Surrogate-model predictions for known or invented materials

NaGe2 (C2/m, monoclinic)
functional: ML-HSE06
volumetric mass density: 3.91 g cm⁻³

NaLiBeF4 (Pnma, orthorhombic)
functional: ML-PBEsol+U
total IR intensity: 2116 km/mol

C13H11CoVO6 (P-1, triclinic)
functional: ML-r2SCAN+rVV10 shifted to the HSE06 gap
index of refraction n for 589 nm light: 1.91

Fe6GaAs (Fm-3m)
functional: ML-r2SCAN
reflectance at a wavelength of 650 nm: 58.2 %

AgBi5Sb4O18 (Cm, monoclinic)
functional: ML-r2SCAN
SOC-corrected cohesive energy: 3.88 eV atom⁻¹

Sr2AuInN (P2_1/m, monoclinic)
functional: ML-r2SCAN
volume: 25.2 Å^3/atom

Sb2Cu2ZrO4S2 (I4/mmm, tetragonal)
functional: ML-r2SCAN
estimated ∂Eg/∂(ln V): -4.04 eV

BaY2Al3Zn (Cmmm, orthorhombic)
functional: ML-r2SCAN
interband ε2 at 2 eV: 17.0